Estimates from a network trained on simulations (not simulated directly):

film of Zr₂Si on AlGaSb₂(001) / ML-r2SCAN / specific interfacial energy 0.56 J m⁻²
film of YPt₃ on N-terminated diamond(110) / ML-r2SCAN / specific interfacial energy 5.07 J m⁻²
YPt2 on Si(110) / ML-r2SCAN / specific interfacial energy -0.05 J m⁻²
film of FeB₄ on InGaP₂(001) / ML-r2SCAN / specific interfacial energy 1.66 J m⁻²
film of LaPt₂ on Ge(001) / ML-r2SCAN / specific interfacial energy 0.14 J m⁻²
film of Ni₃Ge on Ga₂AsSb(110) / ML-r2SCAN / specific interfacial energy 0.85 J m⁻²
Y3Si5 on GaN(10-10) / ML-r2SCAN / specific interfacial energy 0.33 J m⁻²
NbPd3 on InP(110) / ML-r2SCAN / specific interfacial energy 0.36 J m⁻²
PtBi2 on β-Ga2O3(100) / ML-r2SCAN / specific interfacial energy 1.16 J m⁻²
film of Ta₅B₆ on CdS(0001) / ML-r2SCAN / specific interfacial energy 1.14 J m⁻²
film of Mo₂C on SiGe(110) / ML-r2SCAN / specific interfacial energy 1.36 J m⁻²
film of IrSi on H-terminated diamond(110) / ML-r2SCAN / specific interfacial energy 1.01 J m⁻²
film of TiRh₃ on In₂AsP(110) / ML-r2SCAN / specific interfacial energy 0.26 J m⁻²
film of YPt₂ on InAs(001) / ML-r2SCAN / specific interfacial energy 0.38 J m⁻²
film of Pt₃Sn on O-terminated diamond(110) / ML-r2SCAN / specific interfacial energy 2.28 J m⁻²
film of Rh₂Sb on Si(001) / ML-r2SCAN / specific interfacial energy -0.77 J m⁻²
film of MgIr₂ on Ge(111) / ML-r2SCAN / specific interfacial energy 0.35 J m⁻²
Ca5Au2 on AlN(000-1) / ML-r2SCAN / specific interfacial energy 1.38 J m⁻²
film of Ti₄P₃ on Ga₂AsP(110) / ML-r2SCAN / specific interfacial energy 1.03 J m⁻²
film of Ti₅Sn₃ on Si(001), with interfacial N / ML-r2SCAN / specific interfacial energy -0.26 J m⁻²
film of Ta₅Sb₄ on AlGaAs₂(001) / ML-r2SCAN / specific interfacial energy 1.02 J m⁻²
film of HfPt₃ on SiGe(110) / ML-r2SCAN / specific interfacial energy 0.72 J m⁻²
film of V₃Ir on H-terminated diamond(001) / ML-r2SCAN / specific interfacial energy 3.26 J m⁻²
ZrGe on ZnSe(110) / ML-r2SCAN / specific interfacial energy 0.09 J m⁻²
film of VSb₂ on CdSe(0001) / ML-r2SCAN / specific interfacial energy 0.52 J m⁻²
film of Re₂P on AlGaN₂(101̄0) / ML-r2SCAN / specific interfacial energy 2.09 J m⁻²
film of BeAu on Si(111) / ML-r2SCAN / specific interfacial energy 0.65 J m⁻²
Ti2N on AlN(10-10) / ML-r2SCAN / specific interfacial energy 1.56 J m⁻²
Ca5Ag3 on InP(001) / ML-r2SCAN / specific interfacial energy -1.50 J m⁻²
film of HfPt₃ on β-Ga₂O₃(001) / ML-r2SCAN / specific interfacial energy 1.16 J m⁻²
film of ScGa₂ on AlP(110) / ML-r2SCAN / specific interfacial energy 0.57 J m⁻²
film of Fe₃Ge on Si(110) / ML-r2SCAN / specific interfacial energy 2.02 J m⁻²